{"formula": "MgV2Ge2Te7", "sg": "P1", "case": "V–Ge antisite pair, charge: 0", "xc": "ML-r2SCAN+rVV10", "energy to exchange two nearby atoms [eV]": 0.91}
{"formula": "MoSSe monolayer (S side down)/Nb(110) interface", "xc": "ML-r2SCAN+rVV10", "unrelaxed work of separation [J/m²]": 2.16}
{"formula": "La3CuSnSe7", "sg": "P63", "case": "Cu vacancy", "xc": "ML-r2SCAN+rVV10 with HSE06 band edges", "remark": "further charges may be stable", "transition level above valence band (0/-1) [eV]": 0.22}
{"formula": "Pd3Au", "sg": "Pnma", "case": "(011) surface", "xc": "ML-DFT (r2SCAN)", "adsorption energy of H by r2SCAN [eV]": -0.69}
{"formula": "Pb(CO3)2", "sg": "P21/c", "xc": "ML-DFT (r2SCAN)", "shear modulus [GPa]": 22.4}
{"formula": "a-As3Ge18S16Te63", "xc": "an ML model of a learned potential", "density [g/cm³]": 4.94}
{"formula": "junction between InGaSb (In fraction 0.625) and InSb, strained to InSb (110)", "xc": "ML-HSE06 + SOC", "remark": "this method failed a lab check", "electron barrier from the first layer into the second [eV]": 0.21}
{"formula": "AuCu3/AlSb(110) Schottky junction", "xc": "ML-DFT (r2SCAN)", "interface energy [J/m²]": 0.63}
{"formula": "Mn3La7O13Br", "sg": "P21", "xc": "ML-r2SCAN+U", "mean electron mass [electron masses]": 1.00}
{"formula": "Na2BaCoO4", "sg": "I-42m", "case": "(301) face, from the bulk band edges", "xc": "ML-hybrid DFT (HSE06)", "ionization potential [eV]": 5.32}
{"formula": "junction between LaScO3 and AgNbO3, strained to SrTiO3 (001)", "xc": "an ML model of a dielectric-dependent hybrid + SOC", "remark": "this method failed a lab check", "electron barrier from the first layer into the second [eV]": -3.28}
{"formula": "Cr2Si", "sg": "Immm", "case": "(010) face", "xc": "ML-RPBE", "adsorption energy of O by RPBE [eV]": -0.92}
{"formula": "Cd3HgSe4", "sg": "P-43m", "case": "(100) surface, from the bulk band edges", "xc": "ML-r2SCAN+rVV10", "ionization potential [eV]": 5.59}
{"formula": "W3Te2Se4", "sg": "P-6m2", "case": "F substitutional on Se, in the growth that favours it most", "xc": "ML-r2SCAN+rVV10 with HSE06 band edges", "remark": "further charges may be stable", "formation energy with Fermi level in mid gap [eV]": 2.02}
{"formula": "Fe2CoB", "sg": "Cmcm", "case": "(100) face", "xc": "ML-DFT (r2SCAN)", "surface energy [J/m²]": 2.79}
{"formula": "La5Fe15Cu5N16", "sg": "Cmmm", "xc": "ML-r2SCAN+rVV10", "bulk modulus [GPa]": 161}